interface between PtIn₂ and Si(111), with interfacial Zn; ML-r²SCAN with HSE06 band edges (remark: this method failed a lab check); electron barrier 0.7 eV
Mg3ZnSn2F16 in I-4m2; ML-r²SCAN; mean electron effective mass 0.6 electron masses
PbI₂ monolayer in contact with Zn(0001); ML-r²SCAN+rVV10 with HSE06 band edges (remark: this method failed a lab check); electron barrier 0.0 eV
MgAl₂Co₂NiO₈ in Cmc2₁, orthorhombic; ML-r²SCAN+U; hole mass 7 m_e
Zr-ended Zr₂SnC(0001) covered by Zr(0001); ML-r²SCAN+rVV10 (remark: this method failed a lab check); work of separation 3.8 J/m²
TaMoN(001) [P4/nmm]/RuSi(100) [P2₁3]; ML-r²SCAN+rVV10 with HSE06 band edges (remark: this method failed a lab check); electron barrier 0.4 eV
WSi₂N₄ monolayer in contact with Mo(110); ML-r²SCAN+rVV10 with HSE06 band edges (remark: this method failed a lab check); electron barrier 0.3 eV
C₆H₁₃InO₃ in P1, triclinic; ML-r²SCAN+rVV10; mean electron effective mass 2.2 electron masses
Nb₂As₄Se₁₅ in P2₁, monoclinic; ML-HSE; electronic permittivity 6.7
amorphous Ti52As48 oxide; ML-r²SCAN (remark: a learned potential made the glass); formation energy -2.4 eV/atom
Pnma MoO3(100) on I-42d CuGaSe2(101); ML-r²SCAN+rVV10 with HSE06 band edges; valence offset (film less substrate) -2.5 eV
Ga₄Bi₂Te₃Se₆ in Cmcm, orthorhombic; ML-r²SCAN and r²SCAN+rVV10; static dielectric constant 24
ZrMnCl6 in P-31m; ML-r²SCAN+D4; bulk modulus 14 GPa
Sb (antimony) in R3̄m, rhombohedral, silicon dissolved at low concentration; ML-r²SCAN+rVV10; heat of solution from its element 0.7 eV
TmIn₁₄Fe₄Si₆ in Pm, monoclinic; ML-r²SCAN; shear modulus 32 GPa
Ba₂YAlTe₅(010) surface in Cmc2₁, orthorhombic, from the bulk band edges; ML-r²SCAN+rVV10; ionization potential 5.7 eV
amorphous Si₀.₇₉La₀.₂₁O₁.₁₅₃N₀.₄₉₄; an ML model of a learned potential; density 3.5 g/cm³
ordered In₀.₇₅Ga₀.₂₅Sb in P4̄3m, cubic, Hᵢ; an ML model of the study of a defect (r²SCAN+rVV10, against HSE06's band edges) (remark: further charges may be stable); defect's formation energy in mid-gap, under the growth that favours it 1.7 eV
bilayer of TiNbSe₄; ML-r²SCAN+rVV10 (remark: this method failed a lab check); work of separation 0.36 J/m²
ordered Zr₀.₇₅Hf₀.₂₅O₂(101̄) surface in P1, triclinic; ML-r²SCAN; surface energy 1.5 J/m²
Zr₃Co/a-HfO₂; ML-r²SCAN (remark: a learned potential made the glass; this method failed a lab check); effective work function 3.5 eV
TbFe₈Al₄(101) surface in I4/mmm, tetragonal; ML-r²SCAN; surface energy 1.9 J/m²
BaCaYInTe₂F₂ in P2/m, monoclinic; ML-r²SCAN (remark: without LO-TO splitting); highest zone-center phonon frequency 316 cm⁻¹
Fm-3m Ag(111) on I-42d CuInS2(101); ML-r²SCAN+rVV10 with HSE06 band edges (remark: this method failed a lab check); electron barrier 0.3 eV
ordered Pd₃Zn₀.₅Mg₀.₅ in P4/mmm, tetragonal; ML-r²SCAN; bulk modulus 160 GPa
KLi₂NbS₄ in I4̄2m, tetragonal, 300 K; ML-r²SCAN; isotopically pure lattice thermal conductivity 1.3 W/(m K)
amorphous P₁₈Te₈₂; ML-r²SCAN (remark: a learned potential made the glass; the modulus is about 15% above a fully relaxed glass's); Young's modulus 20 GPa
CaAg₂SiSe₄ in C222₁, orthorhombic; ML-r²SCAN; electronic permittivity by r2SCAN 7.0
amorphous Si96Mg4 oxynitride with 15% N; an ML model of a learned potential; density 2.4 g/cm³
amorphous (GeO₂)₀.₈₇(SnO₂)₀.₁₃; ML-r²SCAN (remark: a learned potential made the glass); static dielectric constant 6.6
Fr12Rb18C5Br24Cl16 in C2/c; ML-r²SCAN+rVV10; hole mass 24 m_e
BiInTe2 in P63/mcm; ML-GGA-PBEsol; bulk modulus 38 GPa